crystal, functional, remark, result
cubic ZrO₂(111) on top of orthorhombic LaRhO₃(100), ML-r²SCAN+rVV10, this method failed a lab check, work per unit area to separate the interface into two free surfaces 2.16 J/m2
Fm-3m Ir2P(110) on R3m InGaZnO4(11-20), ML-r²SCAN+rVV10 with HSE06 band edges, this method failed a lab check, n-type SBH 0.43 eV